Estimates for ideal, clean interfaces

compound  method  remark  result
AlInN2(100) [wurtzite (11-20)] deposited on cubic ZnS(110)  surrogate r2SCAN+rVV10  -  ideal work of separation (W_sep) 0.64 J/m2
Sn(110) deposited on CaAg(111)  surrogate r2SCAN+rVV10  -  ideal work of separation (W_sep) 1.57 J/m2
Fm-3m Pd(100) on Pm-3m NiAl(110)  surrogate r2SCAN+rVV10  -  ideal work of separation (W_sep) 4.18 J/m2
P-3m1 SrMg2N2(10-11) on R-3m BaGeF6(10-10)  surrogate r2SCAN+rVV10  -  ideal work of separation (W_sep) 0.51 J/m2
I41md TaP(101) on F-43m AlSb(100)  surrogate r2SCAN+rVV10  this method failed a lab check: work of separation  ideal work of separation (W_sep) 2.16 J/m2
Zr(10-10) deposited on Pd3Te2(110)  surrogate r2SCAN+rVV10  -  ideal work of separation (W_sep) 3.53 J/m2
Ta3B2(100) deposited on WSi2(001)  surrogate r2SCAN+rVV10  -  ideal work of separation (W_sep) 4.84 J/m2
BaZnO2(10-10) deposited on Te(10-10)  surrogate r2SCAN+rVV10  -  ideal work of separation (W_sep) 0.67 J/m2
ScGe(010) deposited on SrCN2(01-12)  surrogate r2SCAN+rVV10  this method failed a lab check: work of separation  ideal work of separation (W_sep) 1.22 J/m2
HfTe3(001) deposited on ZrSi2(001)  surrogate r2SCAN+rVV10  -  ideal work of separation (W_sep) 0.77 J/m2
Fm-3m PaN(100) on R-3c Fe2O3(10-11)  surrogate r2SCAN+rVV10  this method failed a lab check: work of separation  ideal work of separation (W_sep) 3.36 J/m2
K(110) deposited on ZrO2-terminated BaZrO3(001)  surrogate r2SCAN+rVV10  this method failed a lab check: a work of adhesion's change between two substrates  separation work 0.63 J/m2
Cr(110) deposited on LiF(110)  surrogate r2SCAN+rVV10  this method failed a lab check: a work of adhesion's change between two substrates  separation work 0.93 J/m2
Li(100) deposited on YbIn(110)  surrogate r2SCAN+rVV10  -  ideal work of separation (W_sep) 1.41 J/m2
Fm-3m Al(110) on P6/mmm YSi2(11-20)  surrogate r2SCAN+rVV10  -  ideal work of separation (W_sep) 1.37 J/m2
DyH2(111) deposited on YMg(110)  surrogate r2SCAN+rVV10  -  ideal work of separation (W_sep) 1.47 J/m2
Ir(111) on TaN-ended Ta2N(10−11) (ε-Fe2N structure)  surrogate r2SCAN+rVV10  this method has passed no lab check, and failed one on pairs that react  separation work 3.93 J/m2
Ti3SiC2(0001) deposited on NbPd3(001)  surrogate r2SCAN+rVV10  -  ideal work of separation (W_sep) 4.78 J/m2
Pb(001) deposited on PbWO4(101)  surrogate r2SCAN+rVV10  this method failed a lab check: a work of adhesion's change between two substrates  separation work 0.4 J/m2
Cr3C(010) deposited on Ti2N(111)  surrogate r2SCAN+rVV10  -  ideal work of separation (W_sep) 4.94 J/m2
V2MoO8(010) deposited on AlP(110)  surrogate r2SCAN+rVV10  -  ideal work of separation (W_sep) 1.76 J/m2
TiSi2(001) [Cmcm] deposited on Co2Si(100)  surrogate r2SCAN+rVV10  -  ideal work of separation (W_sep) 5.06 J/m2
ScAs(100) deposited on V(100)  surrogate r2SCAN+rVV10  -  ideal work of separation (W_sep) 2.47 J/m2
Li(110) deposited on fcc Co(111)  surrogate r2SCAN+rVV10  -  ideal work of separation (W_sep) 2.14 J/m2